ML estimates for materials that may not exist

[ML-r²SCAN+rVV10] MoHfSe₄ [#139]: fractional change in magnetic moment per fractional change in volume = 0.81
[ML-r2SCAN] Co₂ScSbAs [#139]: fractional change in magnetic moment per fractional change in volume = 1.82
[ML-r²SCAN+U] Sr₂Ru₃SnP₆O₂₄ [#146]: fractional change in magnetic moment per fractional change in volume = 0.09
[ML-r2SCAN] Y2CuPt3Ga4 [Amm2]: fractional change in magnetic moment per fractional change in volume = 0.96
[ML-r2SCAN] Cr₂La₂Si₂N [#12]: fractional change in magnetic moment per fractional change in volume = 1.04
[ML-r2SCAN] V₂ZnSe₄ [#141]: fractional change in magnetic moment per fractional change in volume = 0.35
[ML-r2SCAN] Ca2GeRuO6 [P21/c]: fractional change in magnetic moment per fractional change in volume = 0.14
[ML-r²SCAN+U] CrSnSe₂O₇ [#62]: fractional change in magnetic moment per fractional change in volume = 0.04
[ML-r2SCAN] SnNiMnLi [#47]: fractional change in magnetic moment per fractional change in volume = 0.53
[ML-r2SCAN] YV2PtN [P4/mmm]: fractional change in magnetic moment per fractional change in volume = 1.51
[ML-r²SCAN+U] CrTlCs₂F₆ [#225]: fractional change in magnetic moment per fractional change in volume = 0.01
[ML-r2SCAN] Ni₃Cu₃Fe₂Te₈ [#87]: fractional change in magnetic moment per fractional change in volume = 0.70